Estimates for ideal, clean interfaces

Fddd TiGe2(010) on Pm-3m ScAl3(111) / ML-estimated r2SCAN+rVV10 / interface separation energy 2.29 J/m2
hexagonal TiB2(10-12) with a rhombohedral Ti5Al2C3(0001) overlayer / ML-estimated r2SCAN+rVV10 / interface separation energy 4.71 J/m2
Pnma SrCO3(100) on Cmcm Ca3VN3(010) / ML-estimated r2SCAN+rVV10 / interface separation energy 0.97 J/m2
zircon-type TaBO4(110) with a hexagonal Ti2AlC(0001) overlayer / ML-estimated r2SCAN+rVV10 (remark: this method failed a lab check: work of separation) / interface separation energy 3.58 J/m2
perovskite CaSnO3(010) with a cubic Ba2MgWO6(100) overlayer / ML-estimated r2SCAN+rVV10 / interface separation energy 2.69 J/m2
cubic SrMg(100) with a fcc Pd(110) overlayer / ML-estimated r2SCAN+rVV10 / interface separation energy 3.85 J/m2
TiSi2(010) [Fddd] with an orthorhombic Cu2SnTe3(101) overlayer / ML-estimated r2SCAN+rVV10 / interface separation energy 1.34 J/m2
rock-salt MgO(100) with a rhombohedral AlF3(01-12) overlayer / ML-estimated r2SCAN+rVV10 / interface separation energy 0.42 J/m2
hexagonal BN(0001) with a cubic ScPt(111) overlayer / ML-estimated r2SCAN+rVV10 (remark: this method failed a lab check: work of separation) / interface separation energy 0.52 J/m2
orthorhombic ZnSiN2(010) with a marcasite-type NiSb2(010) overlayer / ML-estimated r2SCAN+rVV10 (remark: this method failed a lab check: work of separation) / interface separation energy 1.17 J/m2
Fm-3m CaS(100) on Fm-3m Mg2Ge(111) / ML-estimated r2SCAN+rVV10 / interface separation energy 0.76 J/m2
rhombohedral Ba3Nb2O8(01-12) with a hexagonal Mg(10-10) overlayer / ML-estimated r2SCAN+rVV10 (remark: this method failed a lab check: work of separation) / interface separation energy 0.68 J/m2
rhombohedral Sb2Te3(0001) with an orthorhombic Ag5SbS4(010) overlayer / ML-estimated r2SCAN+rVV10 / interface separation energy 0.28 J/m2
Al(111) on HfSi(111) (FeB structure) / ML-estimated r2SCAN+rVV10 (remark: this method has passed no lab check, and failed one on pairs that react) / work of interfacial separation per unit area 2.25 J/m2
hcp Er(0001) with a cubic Laves phase ScNi2(110) overlayer / ML-estimated r2SCAN+rVV10 / interface separation energy 3.55 J/m2
rhombohedral GaF3(01-12) with a fcc Pt(100) overlayer / ML-estimated r2SCAN+rVV10 (remark: this method failed a lab check: work of separation) / interface separation energy 0.53 J/m2
hexagonal Ti(10-11) with a bcc Li(110) overlayer / ML-estimated r2SCAN+rVV10 / interface separation energy 1.9 J/m2
rhombohedral RbHoSe2(10-14) with a rutile RuO2(100) overlayer / ML-estimated r2SCAN+rVV10 (remark: this method failed a lab check: work of separation) / interface separation energy 0.96 J/m2
tetragonal GeO2(100) with a L21 Co2MnSn(110) overlayer / ML-estimated r2SCAN+rVV10 (remark: this method failed a lab check: work of separation) / interface separation energy 1.47 J/m2
trigonal Ti3O(0001) with a cubic TmAu(110) overlayer / ML-estimated r2SCAN+rVV10 / interface separation energy 3.2 J/m2
Ag(001)/Sb2O3(100) (valentinite type) stack / ML-estimated r2SCAN+rVV10 (remark: this method failed a lab check: a work of adhesion's change between two substrates) / work of interfacial separation per unit area 0.45 J/m2
tetragonal PbClF(001) with a hexagonal LaZn5(10-10) overlayer / ML-estimated r2SCAN+rVV10 (remark: this method failed a lab check: work of separation) / interface separation energy 0.68 J/m2
P-3c1 Mg4Nb2O9(0001) on P63mc MgTe(10-10) / ML-estimated r2SCAN+rVV10 / interface separation energy 0.83 J/m2
cubic BN(110) with an orthorhombic Nb3B4(001) overlayer / ML-estimated r2SCAN+rVV10 (remark: this method failed a lab check: work of separation) / interface separation energy 2.54 J/m2
Pm-3n V3Sn(100) on Pnma TiSi(210) / ML-estimated r2SCAN+rVV10 / interface separation energy 3.55 J/m2
WC-type ZrTe(10-10) with a hexagonal NdGa2(10-12) overlayer / ML-estimated r2SCAN+rVV10 / interface separation energy 1.2 J/m2
Pa-3 PdSb2(110) on P63/mcm Ti5Si3(10-10) / ML-estimated r2SCAN+rVV10 / interface separation energy 3.2 J/m2
cubic CdSe(110) with a cubic TiNiSn(110) overlayer / ML-estimated r2SCAN+rVV10 / interface separation energy 1.86 J/m2
Ir(001) on WO2(100) (tugarinovite structure) / ML-estimated r2SCAN+rVV10 (remark: this method has passed no lab check, and failed one on pairs that react) / work of interfacial separation per unit area 2.47 J/m2
cubic Ir3Ge7(110) with a face-centered cubic Ag(110) overlayer / ML-estimated r2SCAN+rVV10 / interface separation energy 1.86 J/m2
cubic SrF2(111) with a hexagonal CrSb(0001) overlayer / ML-estimated r2SCAN+rVV10 (remark: this method failed a lab check: work of separation) / interface separation energy 1.14 J/m2
orthorhombic LiC(101) with a monoclinic Ba3P14(010) overlayer / ML-estimated r2SCAN+rVV10 / interface separation energy 0.27 J/m2